Machine-learning estimates for materials that may not exist (not simulated directly):

| compound | symmetry | functional | static ε_r |
|---|---|---|---|
| PdGeS3 | C2/m | ML-r2SCAN and r2SCAN+rVV10 | 8.6 |
| PbSr2B6O12 | R-3c | ML-DFT-r2SCAN | 9.3 |
| Pd4Sr7O15 | Pc | ML-DFT-r2SCAN | 16.7 |
| In4Y2Ba6O15 | P2/c | ML-DFT-r2SCAN | 23.1 |